* cubic MgCd3Se4 (space group No. 215), point defect Zn_Mg, at the chemical potential limit most favorable to the defect: ML-r2SCAN+rVV10 with HSE06 band edges (remark: further charges may be stable) defect formation energy E^f for a mid-gap Fermi level 0.01 eV
* tetragonal gallium antimonate (space group No. 109): ML-r²SCAN high-frequency dielectric constant ε∞ 4.11